Estimated by a model fitted to DFT

Q: What does surrogate DFT-r2SCAN give for Ca migration by the interstitial mechanism in SiC (F-43m) (3C, charge +2)?
A: The migration barrier is 2.21 eV.

Q: What does ML-DFT-r2SCAN give for diffusion of interstitial Pd in β-gallium oxide (triply positive)?
A: The migration barrier is 0.97 eV.

Q: What does ML-predicted DFT-r2SCAN give for diffusion of interstitial Ru in GaP (gallium phosphide) (doubly positive)?
A: The migration barrier is 1.38 eV.

Q: What does estimated DFT-r2SCAN give for V_O-mediated Br_O diffusion in α-quartz germanium dioxide (singly positive)?
A: The migration barrier is 3.48 eV.

Q: What does surrogate DFT-r2SCAN give for diffusion of interstitial Hf in GaAs (gallium arsenide) (net charge 0)?
A: The migration barrier is 1.58 eV.

Task: estimate the surrogate DFT-HSE06 result for Hf migration by the interstitial mechanism in AlN (P63mc) (wurtzite, charge +2).
Answer: migration barrier 1.99 eV

Task: estimate the ML-estimated DFT-r2SCAN result for diffusion of interstitial La in tetragonal zirconia (triply positive).
Answer: migration barrier 2.46 eV

Task: estimate the ML-DFT-r2SCAN result for Zr migration by the interstitial mechanism in CdTe (F-43m) (zinc-blende, charge +4).
Answer: migration barrier 1.52 eV

Task: estimate the estimated DFT-r2SCAN result for diffusion of interstitial Al in bixbyite indium oxide (singly positive).
Answer: migration barrier 1.29 eV

Q: What does ML-DFT-HSE06 give for diffusion of interstitial Nb in zircon-type hafnium silicate (net charge +4)?
A: The migration barrier is 1.09 eV.

Task: estimate the estimated DFT-r2SCAN result for diffusion of interstitial vanadium in polar orthorhombic hafnium oxide (triply positive).
Answer: migration barrier 2.63 eV

Q: What does ML-predicted DFT-HSE06 give for diffusion of interstitial Ag in diamond-cubic carbon (net charge 0)?
A: The migration barrier is 1.91 eV.

Q: What does ML-predicted DFT-HSE06 give for Ti migration by the interstitial mechanism in GaSb (F-43m) (zinc-blende, charge +1)?
A: The migration barrier is 1.31 eV.

Q: What does ML-estimated DFT-HSE06 give for V_Be-mediated Ge_Be diffusion in wurtzite beryllium oxide (net charge 0)?
A: The migration barrier is 2.36 eV.

Task: estimate the estimated DFT-r2SCAN result for V_N-mediated As_N diffusion in β-silicon nitride (singly negative).
Answer: migration barrier 4.89 eV

Q: What does ML-estimated DFT-r2SCAN give for diffusion of interstitial S in rhombohedral yttrium oxyfluoride (doubly negative)?
A: The migration barrier is 1.77 eV.